Predictions of a model fitted to DFT (not first-principles results):

ML-r2SCAN with HSE06 band edges gives a NbGa3 contact to BeTe (001) (remark: this method failed a lab check) an n-SBH of 1.58 eV. ML-r2SCAN with HSE06 band edges predicts that a Rh2P contact to α-Ga2O3 (11-20) (remark: this method failed a lab check) has an n-SBH of 0.98 eV. ML-r2SCAN with HSE06 band edges predicts that Cu2Sb on SiGe(110) (remark: this method failed a lab check) has an n-SBH of 0.73 eV. ML-r2SCAN with HSE06 band edges predicts that a Ru2Si contact to Ga2AsSb (110) (remark: this method failed a lab check) has an n-SBH of 0.04 eV. ML-r2SCAN with HSE06 band edges gives a MoAl5 contact to 6H-SiC (000-1) (remark: this method failed a lab check) an n-SBH of 2.10 eV. ML-r2SCAN with HSE06 band edges gives TiFe2Ga on In2AsP(110) (remark: this method failed a lab check) an n-SBH of -0.21 eV. ML-r2SCAN with HSE06 band edges gives a HfIr3 contact to GaAs (001) (remark: this method failed a lab check) an n-SBH of 0.56 eV. ML-r2SCAN with HSE06 band edges predicts that a TiRh3 contact to Si (001), with segregated Te (remark: this method failed a lab check) has an n-SBH of 0.46 eV. ML-r2SCAN with HSE06 band edges gives a TaPd2 contact to c-BN (001) (remark: this method failed a lab check) an n-SBH of 3.08 eV. ML-r2SCAN with HSE06 band edges gives a ZrRu2 contact to Si (110), with segregated P (remark: this method failed a lab check) an n-SBH of 0.40 eV. ML-r2SCAN with HSE06 band edges gives YCu5 on SiGe(110) (remark: this method failed a lab check) an n-SBH of 0.56 eV. ML-r2SCAN with HSE06 band edges predicts that a Cu3Se2 contact to Ge (110) (remark: this method failed a lab check) has an n-SBH of 0.55 eV. ML-r2SCAN with HSE06 band edges predicts that a Ca5Ge3 contact to GaN (10-10) (remark: this method failed a lab check) has an n-SBH of 1.09 eV. ML-r2SCAN with HSE06 band edges predicts that a HfSi contact to GaN (10-10) (remark: this method failed a lab check) has an n-SBH of 0.70 eV. ML-r2SCAN with HSE06 band edges gives a Sc2Sb contact to 6H-SiC (000-1) (remark: this method failed a lab check) an n-SBH of 0.90 eV. ML-r2SCAN with HSE06 band edges predicts that ScRh on CdSe(0001) (remark: this method failed a lab check) has an n-SBH of -0.46 eV. ML-r2SCAN with HSE06 band edges predicts that a HfRh3 contact to 6H-SiC (000-1) (remark: this method failed a lab check) has an n-SBH of 1.13 eV. ML-r2SCAN with HSE06 band edges gives a Ta2Ni contact to AlGaN2 (000-1) (remark: this method failed a lab check) an n-SBH of 1.78 eV. ML-r2SCAN with HSE06 band edges predicts that YZn on 4H-SiC(000-1) (remark: this method failed a lab check) has an n-SBH of 2.13 eV. ML-r2SCAN with HSE06 band edges predicts that a RhPb contact to AlGaAs2 (001) (remark: this method failed a lab check) has an n-SBH of 1.03 eV. ML-r2SCAN with HSE06 band edges gives a Zr2Ni contact to SiGe (001) (remark: this method failed a lab check) an n-SBH of 0.50 eV. ML-r2SCAN with HSE06 band edges gives a Zr3Co contact to ZnO (10-10) (remark: this method failed a lab check) an n-SBH of -0.24 eV. ML-r2SCAN with HSE06 band edges predicts that a Li contact to AlGaN2 (10-10) (remark: this method failed a lab check) has an n-SBH of 1.87 eV. ML-r2SCAN with HSE06 band edges predicts that an YPt2 contact to AlGaAs2 (001) (remark: this method failed a lab check) has an n-SBH of 0.67 eV.